Machine-learning estimates, not calculations

cubic BaSnO₃(110)/cubic RbAu(110) junction by ML-r2SCAN+rVV10 => work of separation 1.06 J/m²